Compound & Theory & Remark & Gravimetric density [g/cm^3] \\
\hline
In–Ta–Ge–Nb–O glass (24.4 at.% In, 6.8 at.% Ta, 2.5 at.% Ge, 2.2 at.% Nb and 64.1 at.% O) & ML-r2SCAN+rVV10 & a learned potential made the glass & 6.91 \\
Zn–Ga–Si–Al–O glass (18.5 at.% Zn, 12.2 at.% Ga, 8 at.% Si, 3.4 at.% Al and 57.9 at.% O) & ML-r2SCAN+rVV10 & a learned potential made the glass & 4.47 \\